This document contains no calculations or measurements, only machine-learned estimates of what each named method would give. Some random noise has been added.

Our estimated HSE06 estimate of the association energy (positive = bound) for neutral defects for a beryllium atom occupying a zinc lattice site adjacent to a gallium atom occupying a zinc lattice site in zinc monoselenide is 0.9 eV.
Based on estimated HSE06, the pairing energy (positive = bound) for neutral defects for Mn_{i}–Nb_{i} in gallium arsenide (GaAs) is estimated at 2.1 eV.
For a system consisting of an O vacancy defect paired with Mn substituting for Si in zircon-type ZrSiO$_4$, the estimated HSE06 association energy (neutral defects, > 0 is attractive) is about 3.6 eV.
Result for carbon incorporated on the aluminum sublattice next to interstitial chlorine in aluminium nitride, estimated HSE06 level, binding energy (positive if they attract) (between neutral defects): about 4.6 eV.
Checked the estimated HSE06 binding energy of the complex (positive = bound) for neutral defects for interstitial O next to interstitial Sc in C (Fd-3m) and got 5.4 eV.
For reference, the estimated HSE06 binding energy for neutral defects (energy released on pairing) for Zn_i–C_N in β-silicon nitride is 4.6 eV.
The estimated HSE06 result for the association energy (neutral pair from neutral constituents, energy cost of separating the pair) of a vacancy of O next to interstitial O in alpha-quartz GeO2 (P3121) is 6.3 eV.
Modelling a Ti–C defect pair (Ti(Al)–Cᵢ) in zinc-blende AlAs with estimated HSE06, one finds that the E_bind for neutral defects (energy cost of separating the pair) is about 2.40 eV.
Result for the Coᵢ–Taᵢ center in 2H-tungsten(IV) selenide, estimated HSE06 level, binding energy (positive if they attract) (between neutral defects): 1.26 eV.
With estimated HSE06, the Eb (neutral defects, positive = bound) for Hf on Sn's site next to interstitial Nb in alpha-SnO (P4/nmm) is -0.5 eV.
The estimated HSE06 result for the binding energy (positive if they attract) (between neutral defects) of a pair made of Pd at an interstitial site and Pt at an interstitial site in rhombohedral lanthanum aluminate (R-3c, No. 167) is 1.3 eV.
Going by estimated HSE06, the binding energy (positive if they attract) (between neutral defects) for Mo at an interstitial site neighboring a Ni substitutional on Hf in hafnon (HfSiO₄) should be about 9.36 eV.
Here the E<sub>bind</sub> (energy released on pairing) for neutral pair from neutral constituents for Hf on In's site next to Sb on P's site in zinc-blende InP (F-43m) is given by estimated HSE06 as 0.1 eV.
Within estimated HSE06, the pair binding energy (energy released on pairing) for neutral pair from neutral constituents for bismuth substituting for oxygen paired with bismuth substituting for silicon in tetragonal HfSiO<sub>4</sub> (No. 141) comes to 6.0 eV.
Entry for the complex formed by Pt in an interstitial position and substitutional Ni on the B site (Pt_i–Ni_B) in hexagonal BN: estimated HSE06 pair binding energy for neutral pair from neutral constituents (energy released on pairing) = about 1.98 eV.
The value we adopt for the estimated HSE06 binding energy of the complex (energy released on pairing) for neutral pair from neutral constituents of a complex of a Si substitutional on O and a vacant O site (SiO–VO) in monoclinic ordered Hf$_{0.5}$Zr$_{0.5}$O$_{2}$ (Pc, compositionally ordered alloy) is 2.3 eV.
Within estimated HSE06, the binding energy (positive if they attract) (between neutral defects) for Br on the As site complexed with S on the As site in cubic BAs (F-43m) comes to 0.76 eV.
At the estimated HSE06 level, the neutral binding energy (referenced to the two isolated neutral defects, positive if pairing is favoured) for the nearest-neighbour pair of the vanadium adatom and one Cl atom adsorbed on the sheet in WS2 monolayer is about 5.1 eV.
